Every entry in this file is a machine-learned estimate of what the listed functional would return, not a calculated or measured result. Some random noise has been added.

For a Se atom occupying a Te lattice site adjacent to N at an interstitial site in cubic zinc telluride, estimated HSE gives the pairing energy for neutral defects (energy cost of separating the pair) as 0.1 eV.
According to estimated HSE, the pair binding strength (energy by which the neutral pair lies below its separate neutral constituents) for a pair of adjacent defects in WSe2 monolayer comprising H substituting for Se and the Al adatom equals about 1.6 eV.
The value we adopt for the estimated HSE binding energy for neutral defects (energy released on pairing) of Se on O's site next to interstitial H in monoclinic HfO2 (P21/c) is 0.36 eV.
Modelling the Nb_W substitutional defect and the Cu adatom on neighbouring sites in WSe2 monolayer with estimated HSE, one finds that the neutral binding energy (referenced to the two isolated neutral defects, positive if pairing is favoured) is about 2.0 eV.
The table lists the estimated HSE binding energy (positive if they attract) (between neutral defects) for a Te dopant on an O site next to a Ni interstitial in cubic scandium oxide (Ia-3) as 0.9 eV.
Entry for one Ga atom in place of a host W atom and a vacancy on the W sublattice side by side in WSe2 monolayer: estimated HSE neutral-state binding energy = 1.3 eV.
The estimated HSE value of the binding energy (positive if they attract) (between neutral defects) for the S_N-F_i associate in c-BN is 3.4 eV.
With exchange and correlation described by estimated HSE, the binding energy (positive if they attract) (between neutral defects) for a pair made of N in an interstitial position and a Br substitutional on S in 2H-tungsten disulfide (#194) is 0.0 eV.
Using estimated HSE, we find that the binding energy of the complex for neutral defects (energy cost of separating the pair) for the Te_N-Auᵢ complex in wurtzite gallium mononitride (P6₃mc) is 2.3 eV.
The estimated HSE prediction for the association energy for neutral pair from neutral constituents (> 0 is attractive) of a vacancy of Y next to Cu on Y's site in cubic Y2O3 (Ia-3) is 0.4 eV.
System: the silicon–vacancy complex (Si_P–v_P) in zincblende gallium(III) phosphide (F-43m); functional: estimated HSE; E_bind for neutral pair from neutral constituents (positive = bound): 2.2 eV.
The estimated HSE value of the binding energy E_b (neutral pair from neutral constituents, energy released on pairing) for a pair made of calcium incorporated on the aluminum sublattice and lithium incorporated on the aluminum sublattice in alpha-Al₂O₃ (R-3c) is -1.0 eV.
For reference, the estimated HSE E_b for neutral pair from neutral constituents (isolated defects minus complex) for Cl on O's site next to N on O's site in anatase TiO2 (I41/amd) is 2.9 eV.
We report the estimated HSE association energy (neutral defects, positive = bound) for a vacancy of Ga next to interstitial Na in zinc-blende GaSb (F-43m) as 1.4 eV.
This section concerns an added O atom on top of the layer in the first coordination shell of F at a site normally held by Se in WSe2 monolayer (remark: all defects neutral), whose defect-pair binding energy in estimated HSE is 1.8 eV.
Estimated HSE binding energy E_b (neutral pair from neutral constituents, positive if bound) for the N–Cl complex (N_O–Clᵢ) in rutile TiO₂: about 1.88 eV.
According to estimated HSE, the association energy for neutral pair from neutral constituents (energy cost of separating the pair) for Sn on Ga's site next to interstitial Mo in wurtzite GaN (P63mc) equals about 0.30 eV.
Turning to the Nb_In-C_O associate in cubic indium sesquioxide, the estimated HSE Eb (neutral defects, positive means attraction) amounts to 1.7 eV.
